BaUO3 (space group Pnma) was studied in ML-r2SCAN, where its bulk modulus B equals 123 GPa.
Within ML-r2SCAN+U, Li2Hg3O4 (space group C2/m, no. 12) is found to have a bulk modulus B of 46.5 GPa.
Within ML-r2SCAN+rVV10, VSb2Se (space group R-3m) is found to have a bulk modulus B of 58 GPa.
Ni2NbSn (space group I4/mmm, no. 139) was studied in ML-r2SCAN, where its bulk modulus B equals 188 GPa.